| Compound | Functional | Remark | Result |
|---|---|---|---|
| amorphous Si56Ga29Sc15 oxynitride with 24% N | ML-r2SCAN | a learned potential made the glass | predicted gap with tail states 3.25 eV |
| amorphous Si23.1Ta10.9O51.5N14.5 | ML-r2SCAN | a learned potential made the glass | predicted gap with tail states 2.60 eV |
| amorphous aluminum-arsenic-selenium (11 at.% Al, 9 at.% As and 80 at.% Se) | ML-HSE06 | a learned potential made the glass | predicted gap without tail states 2.08 eV |
| amorphous Si-Sc-Mg-O (cation ratio Si:Sc:Mg = 64:24:12) | ML-HSE06 | a learned potential made the glass | predicted gap with tail states 5.62 eV |
| amorphous Ti-Mg-Si-O (cation ratio Ti:Mg:Si = 68:23:9) | ML-r2SCAN | a learned potential made the glass | predicted gap with tail states 2.92 eV |
| amorphous Se92Sc8 oxynitride with 22% N | ML-r2SCAN | a learned potential made the glass | predicted gap with tail states 2.42 eV |
| amorphous Te64Sr18Mg18 oxide | ML-r2SCAN | a learned potential made the glass | predicted gap with tail states 2.64 eV |
| amorphous Si-Al-O (cation ratio Si:Al = 54:46) | ML-r2SCAN | a learned potential made the glass | predicted gap with tail states 4.61 eV |
| amorphous arsenic-tellurium-sulfur (15 at.% As, 73 at.% Te and 12 at.% S) | ML-r²SCAN+D3 | a learned potential made the glass | predicted gap without tail states 0.95 eV |
| amorphous Sn45Ga13S42 | ML-r²SCAN+D3 | a learned potential made the glass | predicted gap without tail states 1.47 eV |
| amorphous germanium-arsenic-tellurium (11 at.% Ge, 9 at.% As and 80 at.% Te) | ML-HSE06 | a learned potential made the glass | predicted gap without tail states 1.23 eV |
| amorphous Si22.9La17.3O35.9N23.9 | ML-HSE06 | a learned potential made the glass | predicted gap with tail states 4.12 eV |
| amorphous Ge21Ga21Si19Te30Se9 | ML-HSE06 | a learned potential made the glass | predicted gap without tail states 1.67 eV |
| amorphous Ge43Ta37Al20 oxide | ML-HSE06 | a learned potential made the glass | predicted gap with tail states 4.84 eV |
| amorphous arsenic-antimony-selenium (46 at.% As, 17 at.% Sb and 37 at.% Se) | ML-HSE06 | a learned potential made the glass | predicted gap without tail states 1.76 eV |
| amorphous Ge86Ti14 oxynitride with 28% N | ML-r2SCAN | a learned potential made the glass | predicted gap with tail states 2.30 eV |
| amorphous As oxynitride with 28% N | ML-HSE06 | a learned potential made the glass | predicted gap with tail states 3.24 eV |
| amorphous Ge38Se43S19 | ML-HSE06 | a learned potential made the glass | predicted gap without tail states 2.23 eV |
| amorphous germanium-tellurium-selenium (37 at.% Ge, 6 at.% Te and 57 at.% Se) | ML-HSE06 | a learned potential made the glass | predicted gap without tail states 1.96 eV |
| amorphous Si-Mg-La-O (cation ratio Si:Mg:La = 68:28:4) | ML-HSE06 | a learned potential made the glass | predicted gap with tail states 5.57 eV |
| amorphous germanium-tellurium-selenium (14 at.% Ge, 78 at.% Te and 8 at.% Se) | ML-r²SCAN+D3 | a learned potential made the glass | predicted gap without tail states 0.97 eV |
| amorphous Mg-Ga-Ta-O (cation ratio Mg:Ga:Ta = 58:29:13) | ML-r2SCAN | a learned potential made the glass | predicted gap with tail states 3.63 eV |
| amorphous Sc69Y31 oxide | ML-r2SCAN | a learned potential made the glass | predicted gap with tail states 4.00 eV |
| amorphous germanium-antimony-tellurium-selenium (5 at.% Ge, 17 at.% Sb, 8 at.% Te and 70 at.% Se) | ML-r²SCAN+D3 | a learned potential made the glass | predicted gap without tail states 1.16 eV |
| amorphous Si24.5Y12.1La2.3O42.2N18.9 | ML-HSE06 | a learned potential made the glass | predicted gap with tail states 4.52 eV |
| amorphous gallium-arsenic-antimony-tellurium-selenium (11 at.% Ga, 9 at.% As, 23 at.% Sb, 51 at.% Te and 6 at.% Se) | ML-r²SCAN+D3 | a learned potential made the glass | predicted gap without tail states 1.08 eV |
| amorphous Y-Ta-O (cation ratio Y:Ta = 50:50) | ML-r2SCAN | a learned potential made the glass | predicted gap with tail states 3.93 eV |
| amorphous Al/Sc-doped SiO2 (12 cation % Al and 9 cation % Sc) | ML-r2SCAN | a learned potential made the glass | predicted gap with tail states 4.60 eV |
| amorphous As53S47 | ML-r²SCAN+D3 | a learned potential made the glass | predicted gap without tail states 1.85 eV |
| amorphous Si-Ta-Y-O (cation ratio Si:Ta:Y = 63:26:11) | ML-r2SCAN | a learned potential made the glass | predicted gap with tail states 4.04 eV |
| amorphous Si29.3Mg9.3O48.5N12.9 | ML-HSE06 | a learned potential made the glass | predicted gap with tail states 4.62 eV |
| amorphous Sc50Si43Al7 oxynitride with 20% N | ML-r2SCAN | a learned potential made the glass | predicted gap with tail states 3.33 eV |